Estimated by a model fitted to DFT

formula & symmetry & system & method & result \\
\hline
anatase TiO2 & - & Co on interstitial sites, q = +2 & ML-r2SCAN & migration barrier 0.82 eV \\
ZnS & F-43m & interstitial Pt atoms [0], zinc-blende & ML-r2SCAN & diffusion barrier 0.81 eV \\
SnO2 & P42/mnm & Co(i), q = +1, rutile & ML-r2SCAN & hopping barrier for long-range diffusion 0.55 eV \\
Si & Fd-3m & Ag_Si with a neighbouring V_Si with charge -2, diamond-cubic & ML-r2SCAN & diffusion barrier 1.87 eV \\
TaC & Fm-3m & Au_C–V_C pair, rock-salt & ML-predicted r2SCAN & long-range migration barrier 3.97 eV \\
SiC & F-43m & interstitial N atoms, q = +3, 3C & ML-predicted r2SCAN & rate-limiting migration barrier 2.4 eV \\
NiSi & Pnma & calcium migration by the vacancy mechanism, orthorhombic, on Ni's site, paired with a vacancy of Ni & surrogate r2SCAN & activation energy for migration 2.52 eV \\
CdTe & - & S_i^0, zinc-blende & ML-predicted HSE06 & diffusion barrier 0.72 eV \\